Estimated by a model fitted to DFT

Q: What does surrogate r2SCAN+rVV10 give for Mo$_{3}$B$_{2}$ (110) on indium tantalate (110) (remark: this method failed a lab check: work of separation)?
A: The work of separation W$_{sep}$ is 2.26 J/m^2.

Task: estimate the surrogate r2SCAN+rVV10 result for Fm-3m ThGe(100) on P4/mmm NbRu(110).
Answer: work of separation W$_{sep}$ 3.26 J/m^2

Q: What does surrogate r2SCAN+rVV10 give for Ca$_{3}$VN$_{3}$ (010) on lanthanum oxysulfide (01$\bar{1}$1)?
A: The work of separation W$_{sep}$ is 0.81 J/m^2.

Task: estimate the surrogate r2SCAN+rVV10 result for palladium ditelluride (0001) on tin disulfide (0001) (remark: this method failed a lab check: work of separation).
Answer: work of separation W$_{sep}$ 0.26 J/m^2

Q: What does surrogate r2SCAN+rVV10 give for Ti$_{3}$O (0001) on MgBe$_{2}$N$_{2}$ (0001) (remark: this method failed a lab check: work of separation)?
A: The work of separation W$_{sep}$ is 2.89 J/m^2.

Task: estimate the surrogate r2SCAN+rVV10 result for Pm-3m BaMoO3(100) on I4/mmm La2O2Te(102) (remark: this method failed a lab check: work of separation).
Answer: work of separation W$_{sep}$ 1.66 J/m^2

Task: estimate the surrogate r2SCAN+rVV10 result for thallium iodide (010) on IGZO (11$\bar{2}$0).
Answer: work of separation W$_{sep}$ 0.54 J/m^2

Q: What does surrogate r2SCAN+rVV10 give for Im-3m Mo(110) on Cmcm YGe3(010)?
A: The work of separation W$_{sep}$ is 4.2 J/m^2.